Estimates from a network trained on simulations for possibly hypothetical materials (not first-principles results).

compound & space group & method & result \\
\hline
O$_{6}$TiZr$_{2}$ & C2/m & ML-r2SCAN and r2SCAN+rVV10 & electronic dielectric constant 5.0 \\
zirconium dicarbonate & Pbcn & ML-r²SCAN & ion-clamped dielectric constant (r²SCAN) 3.1 \\
BaCdH$_{4}$ & Cmcm & ML-HSE & electronic dielectric constant 4.3 \\
CdMnSe$_{2}$ & Pmc2$_{1}$ & ML-r2SCAN and r2SCAN+rVV10 & electronic dielectric constant 6.1 \\